Estimates, from a fitted model

For each compound: ML-estimated hardness [GPa]; ML-estimated thermal conductivity [W/(m K)]; ML-estimated shear modulus [GPa]; ML-estimated average atomic volume [Å³]; ML-estimated Debye temperature [K]
Ga12Lu, 3.40, 27.9, 33, 18.35, 267
S1.9Te0.1O5, 2.17, 2.07, 8, 15.22, 244
N4Sn6Zr3, 4.74, 13.5, 43, 18.67, 283
Be4C4HfMo, 14.0, 24.5, 170, 8.80, 741
GeMgP2, 8.0, 21.5, 33, 21.9, 400
Ir0.993Ni0.009Os0.03Sb0.969S0.993, 12.9, 9.0, 90, 18.17, 335
C2Co2La, 9.7, 16.2, 79, 13.06, 445
NdOs2Si2, 8.6, 25.8, 90, 17.08, 326